Surrogate-model predictions for possibly hypothetical materials (not calculations)

Be$_{7}$CdPo$_{4}$S$_{4}$ in #5; ML-r2SCAN meta-GGA; cohesive energy (E$_{coh}$): 3.55 eV atom⁻¹
La3Ag2 in P4/mbm; ML-r2SCAN meta-GGA; density ρ: 6.97 g cm⁻³
Y$_{3}$Pd$_{2}$Pt in #11; ML-r2SCAN meta-GGA; elastic stiffness C44: 37.0 GPa
Ba$_{3}$Zn$_{2}$Sb$_{2}$P$_{2}$ in #119; ML-r2SCAN+rVV10; optical dielectric constant (imaginary part, 633 nm): 5.0
Rb2Na3ThInBr12 in Pccm; ML-r2SCAN with spin–orbit coupling; magnitude of the valence-band spin splitting: 0.00 meV
RbNaTcF6 in P-31c; ML-r2SCAN shifted to the HSE06 gap; ordinary index n$_{o}$ at 589 nm (E ⊥ c): 1.44
CaCoMg30O32 in P4/mmm, at 300 K; ML-r2SCAN meta-GGA; κ-weighted median phonon relaxation time: 32.8 ps
lead iodide (0001) [4H polytype]/indium phosphide (111)A interface, coincidence cell 3; ML-r2SCAN+rVV10 with HSE06 band edges; conduction band lineup (PbI$_{2}$ measured from InP): -1.09 eV